Task: estimate the ML-r2SCAN+rVV10 with HSE06 band edges result for monolayer ZrNCl on Sb(01-12) (remark: this method failed a lab check).
Answer: φBn 0.2 eV

Task: estimate the ML-DFT-LDA result for the (100) face of La₈Mg₂Zn in C2/m.
Answer: vacuum work function 3.0 eV

Task: estimate the ML-r2SCAN with HSE06 band edges result for HfOs/InGaP₂(001) (remark: this method failed a lab check).
Answer: φBn 0.7 eV

Task: estimate the ML-r²SCAN result for Rb₃NiH₄Br in P4/nmm (temperature: 300).
Answer: average lattice thermal conductivity κL at room temperature without isotope scattering (Boltzmann transport equation, r2SCAN) 0.9 W/(m·K)

Task: estimate the ML-r2SCAN with HSE06 band edges result for Pm on Cu's site in Cu2Al2TeSe3 in C2 (remark: further charges may be stable; 4f levels left out).
Answer: (1+/0) charge transition level above the VBM 1.5 eV

Q: What does ML-r2SCAN with HSE06 band edges give for an interstitial hydrogen atom in Nb₃Sb₂Te₅ in I-43m (growth conditions most conducive to defect formation) (remark: further charges may be stable)?
A: The midgap formation energy is 1.5 eV.

Q: What does ML-r²SCAN give for a-S₀.₆₈Sb₀.₁₆Sn₀.₀₉Ge₀.₀₇ (remark: a learned potential made the glass)?
A: The low-frequency dielectric constant is 13.

Q: What does ML-r2SCAN+rVV10 give for Se₂Br in Pnma?
A: The rigidity modulus is 8 GPa.

Q: What does ML-r²SCAN give for ScNiRh₄Ga₂ in P4/mmm?
A: The plasma frequency ωp is 2.5 eV.

Task: estimate the ML-r2SCAN+rVV10 with HSE06 band edges result for cubic Rb₂TeCl₆(110) on cubic LaAlO₃(100).
Answer: valence band offset ΔEv (positive if lower in LaAlO₃) -0.1 eV

Q: What does ML-r2SCAN+rVV10 give for SiSb in C2/m?
A: The bulk elastic modulus is 29 GPa.

Q: What does ML-r²SCAN give for the (11-22) face of ZnSn in P6₃/mmc?
A: The vacuum work function is 4.2 eV.

Task: estimate the ML-r2SCAN+rVV10 result for nickel(II) selenate in P-1 (remark: without LO-TO splitting).
Answer: highest optical phonon frequency at Γ 923 1/cm

Task: estimate the ML-r2SCAN+rVV10 result for MgWO₄(010) with an Ir(001) overlayer (remark: this method failed a lab check).
Answer: interfacial cleavage energy 0.9 J/m^2

Q: What does ML-r²SCAN give for Cs₃Sr₂In₃SiAt₃O₂₂ in Cc?
A: The estimated bandgap is 0.1 eV.

Task: estimate the ML-r2SCAN with HSE06 band edges result for TaPd3 on AlGaSb2(110) (remark: this method failed a lab check).
Answer: φBn 0.5 eV